# Machine-learning estimates for real and hypothetical materials (not calculations)

We ran ML-r2SCAN on a learned potential's paths on nitrogen vacancy migration in cubic Mo₃Zn₃N [Fd3̄m] (path: the easiest) and found that its migration barrier E_m is 2.91 eV.
When Ni migration by the vacancy mechanism in Ba2ZnNiO5 [Pmc21] (charge: 2, path: the easiest) is calculated with ML-HSE06 on a learned potential's paths, the migration barrier E_m is 1.89 eV.
When cadmium interstitial migration in orthorhombic Zn₃Cd₅Hg₂Sb₁₀ [Pca2₁] (ion charge: 3, path: the easiest) is calculated with ML-HSE06 on a learned potential's paths, the migration barrier E_m is 0.44 eV.
We ran ML-r2SCAN on a learned potential's paths on oxygen vacancy migration in hexagonal indium borate [P6₃/mmc] (ion charge: -2, path: the easiest) and found that its migration barrier E_m is 1.25 eV.